At the ML-r²SCAN level, tetragonal Sr₆MgDy (I4/mmm) shows a bulk over shear modulus of 1.70.
According to ML-r²SCAN, triclinic Ta₃Mn₂Al₂₁Zn₁₅Ga₃ (P1) has a bulk over shear modulus of 1.69.
According to ML-r²SCAN+rVV10, orthorhombic Ca₅AgBiH₂Pb (P2₁2₁2) has a bulk over shear modulus of 1.48.
According to ML-r²SCAN, hexagonal Hf₄GeC₂As (P-6m2) has a bulk over shear modulus of 1.50.
At the ML-r²SCAN level, MoAu4Zn3 (P4/mmm) shows a bulk over shear modulus of 4.38.
At the ML-r²SCAN level, tetragonal SrIr₂InZn (P4/nmm) shows a bulk over shear modulus of 3.22.
According to ML-r²SCAN, Cr3V3B4 (Amm2) has a bulk over shear modulus of 1.27.
At the ML-r²SCAN level, tetragonal Ni₆Pd₂RhO₃ (P4/mmm) shows a bulk over shear modulus of 2.97.